Estimates, from a fitted model

Columns: ML-estimated highest optical phonon frequency [cm-1]; ML-estimated bulk modulus [GPa]; ML-estimated temperature of fusion [kelvins]; ML-estimated atomic volume [Å³]
Mn3Ge2As2Se8 280 34.2 965 24
Mn₃Cr₂Se₃O₁₂ 820 82 1378 13.0
Rb4PbS3 250 17.0 975 36
BiH₃ 2400 13.4 322 16.3
Fe₀.₂₉Gd₀.₇₁VO₄ 900 117 1553 13.3
BiBTeSe₂ 800 25.8 865 26
HoKRb₂F₆ 460 33.6 1299 19.7
YbTmO₃ 630 156 2613 13.3
SiO1.8S0.2 1200 43.0 1364 14.9
Mg₂As₀.₄₅P₁.₅₅O₇ 1200 113 1440 11.1
Ti₅V₂Zn 310 119 1456 16.2
BaCl₂O₆ 1000 26.7 619 16.2
TaMnSe3 260 52 1494 21
CdSrO2 410 108 1936 14.7
silicon monotelluride (P4/nmm) 350 29.6 998 27
RbInLi₄H₈ (P4/n) 1500 21.9 688 11.7